Crystal & Space group & Functional & Result \\
\hline
InMnRbCl4 & P2_1/m, no. 11 & ML-r2SCAN+U+rVV10 & density ρ 3.2 g cm⁻³ \\
Ca2BaAsCl3 & P4/mmm, no. 123 & ML-r2SCAN+rVV10 shifted to the HSE06 gap & maximum theoretical PV efficiency for a 0.5-micrometer-thick absorber (direct absorption only) 18 % \\